{"formula": "HfTi3O8", "sg": "P2/c", "xc": "ML-r²SCAN+rVV10", "shear modulus of elasticity [GPa]": 84}
{"formula": "Dy2PdGeO6", "sg": "Imma", "xc": "ML-DFT (r2SCAN)", "shear modulus of elasticity [GPa]": 84}
{"formula": "Bi2IrZn3", "sg": "Cm", "xc": "ML-DFT (r2SCAN)", "shear modulus of elasticity [GPa]": 21.3}
{"formula": "CsPaAt2Cl4", "sg": "Pnnm", "xc": "ML-r²SCAN+rVV10", "shear modulus of elasticity [GPa]": 5.7}